# ML estimates for known or invented materials (not calculations)

crystal	symmetry	case	theory	result
Fr2Sb2MnS5	Pnma	-	ML-r2SCAN+rVV10	lower limit of lattice thermal conductivity 0.349 W/(m K)
V8Cu2H9O24	C2/m	at 300 K	ML-r2SCAN+U	κph ∥ c 3.7 W/(m K)
LaAsGa2Po4	P2/m, #10	-	ML-r2SCAN+rVV10	single-crystal elastic constant C66 24.7 GPa
Ir15In35Tl2Al21	P6_3/mcm, #193	-	ML-r²SCAN	ρλ along the worst axis 44.7 ×10⁻¹⁶ Ω m²
BiPdBr	P4_2/mmc, #131	-	ML-r2SCAN+rVV10	L* value 72.5
ZnNi4C2	Cmcm, #63	-	ML-r²SCAN	L* value 76.2
Pd15Cu3Sr10S2	I4/mmm, #139	-	ML-r²SCAN	visible light transmittance of a 10 nm film 37.6 %
ordered Ca0.5Ba0.5Mg	Cmcm, #63	-	ML-r²SCAN	reflectivity (450 nm) 59.5 %